Sn15Ba4Ge5O24 (Pbcm, #57) | ML-r2SCAN+rVV10 | ΔE_f -1.74 eV atom⁻¹
Sr8Be2GeTi5O16(BO3)4 (P2) | ML-r2SCAN | high-frequency dielectric constant ε_∞ 3.99
Pd/AlGaN2(10-10) Schottky junction | ML-r2SCAN with HSE06 band edges (remark: this method failed a lab check) | n-type barrier height 2.39 eV
B55N37H8 glass (at.%, 2.595 g/cc) | ML-r2SCAN (remark: a learned potential made the glass) | DC dielectric constant 8.9
Lu4Hf3O12 (R-3) | ML-PBEsol | estimated energy gap 4.24 eV
CdZrV2O8 (P-1, #2), point defect Gd_Cd | ML-r2SCAN with HSE06 band edges (remark: further charges may be stable; 4f levels left out) | trap level E_t − E_v (+/0) 3.28 eV
F-43m ZnSe(110) on P-3m1 CaI2(0001) | ML-r2SCAN+rVV10 with HSE06 band edges | valence band offset (film relative to the substrate) 0.75 eV
1L MoSSe (Se side down) contacted by graphite | ML-r2SCAN+rVV10 | unrelaxed work of separation W_sep 0.33 J/m2
Rh5La2Si2 (P4/mmm, #123) | ML-r2SCAN | shear modulus 55 GPa
BeBa2S3(001) surface (Pnma, #62) | ML-r2SCAN+rVV10 | γ_surf 0.59 J/m2
NbAu2BaS4 (P-1, #2), neutral point defect v_S, S-rich | ML-r2SCAN | E_f 1.98 eV
Fr3Rb2KI6 (C2/m) | ML-HSE06 | estimated energy gap 4.64 eV
HfY3N4 (P21/m, #11) | ML-r2SCAN | estimated energy gap 0.00 eV
PaCa2K3Te6 (C2/m, #12) | ML-r2SCAN+rVV10 | hole mass 1.97 m_e
TixGe1−xO2 (x = 0.8) in contact with 1L WSe2 | ML-r2SCAN with hybrid band edges (remark: a learned potential made the glass; this method failed a lab check) | electron barrier height -0.15 eV
Mg3SnO (Pm-3m), O migration by the interstitial mechanism, charge: -2, path: the easiest | ML-r2SCAN on a learned potential's paths | activation energy for migration 0.81 eV